Estimates, from a fitted model

compound | ML-estimated bulk modulus B [GPa]
In<sub>2</sub>TeO<sub>6</sub>, 180
CaAs<sub>12</sub>Os<sub>4</sub>, 140
Eu<sub>0.92</sub>Sr<sub>0.08</sub>O, 100
Tl<sub>1.5</sub>Zn<sub>2</sub>Cd<sub>0.5</sub>Mo<sub>7</sub>, 180
SrTb<sub>6</sub>Dy<sub>2</sub>Fe<sub>2</sub>O<sub>16</sub>, 160
Ba<sub>2</sub>MgSiBr<sub>2</sub>F<sub>8</sub>, 46
NaTm(SiO<sub>3</sub>)<sub>2</sub>, 100
AsH<sub>2</sub>KO<sub>3</sub>Se, 22
Nd0.97La0.03B, 71
orthorhombic Sr<sub>2</sub>YCu<sub>3</sub>O<sub>6.8</sub>Se<sub>0.05</sub> (Pmmm), 110
La<sub>0.95</sub>Bi<sub>0.05</sub>Co<sub>1.91</sub>As<sub>2</sub>, 90
Cr<sub>0.4</sub>Ru<sub>0.6</sub>, 250
TiNiPt<sub>3</sub>, 240
Pd<sub>5</sub>P<sub>2</sub>O<sub>12</sub>, 120
Nb7Ni2C4, 250
K6Mg4Ti4O15, 71
orthorhombic GaClO (Pmmn), 37
Hf<sub>4</sub>Cd<sub>3</sub>N<sub>8</sub>, 180
LaBiO<sub>3</sub>, 74
Ho<sub>6</sub>RuBi<sub>2</sub>, 65
tetragonal Nd<sub>0.9</sub>Dy<sub>0.1</sub>Mn<sub>2</sub>B<sub>2</sub>C (I4/mmm), 150
YHf<sub>3</sub>PC, 150
Ba<sub>2</sub>Bi, 26
RbAlGeSe4, 19